ordered Ti1.5Zr0.5Ge [P63/mcm] / ML-r²SCAN / estimated energy gap 0.0 eV
WK2O3S [C2] / ML-r2SCAN+U (remark: without LO-TO splitting) / top zone-centre optical mode 937 1/cm